Estimates, from a fitted model

Columns: ML-estimated microhardness [HV]; ML-estimated total thermal conductivity [W/(m K)]; ML-estimated atomic volume [Å³/atom]
Ti0.9Ta0.1C 3110 34.8 10.54
Hg0.75Cd0.25ZnTe2 93 0.86 30.5
PGa2 455 8.3 20.3
Ga2Fe 485 3.23 13.72
Sc2Co6B (Fm-3m, no. 225) 850 19.3 12.08
CsSe 64 0.69 43.9
SrLaAgS3 219 1.14 24.3
Ag2B2SeS3 376 0.89 17.00
TaTlAg2Te4 118 0.68 32.0
Sb2CuSe4 121 0.84 25.4
In0.97Sc0.03N 837 45.5 15.35
GaZn4Se8 257 2.02 23.4
Sb2Se0.6S2.4 89 1.02 24.9
HgInCuSe3 144 1.02 25.6
Ti0.8W0.2C 3416 28.9 10.31
V2Si0.79As0.21C 766 19.2 11.43
HgH 73 9.6 16.08
Mg11O2 181 46.6 18.69
Pr2Pt2O7 1134 4.98 12.84
Ni1.4Cr0.6FeSi 621 10.3 11.57
SnAu3 207 40.6 18.26